Surrogate-model predictions

We ran ML-r²SCAN+rVV10 on I4/m Ba2CaWO6 (001) with a Pm-3m NbIr3 (100) overlayer (remark: this method failed a lab check: work of separation) and found that its work of separation W_sep is 2 J/m2.

We ran ML-r²SCAN+rVV10 on a film of Bi (0001) on ScN (001) (remark: this method failed its lab check) and found that its work of separation W_sep is 0.5 J/m2.

We ran ML-r²SCAN+rVV10 on Im-3m Fe(110) on P-31m CdAs2O6(10-11) (remark: this method failed a lab check: work of separation) and found that its work of separation W_sep is 2.7 J/m2.

We ran ML-r²SCAN+rVV10 on Fm-3m Cu (111) with a Pm-3m PdCu3 (100) overlayer and found that its work of separation W_sep is 3.4 J/m2.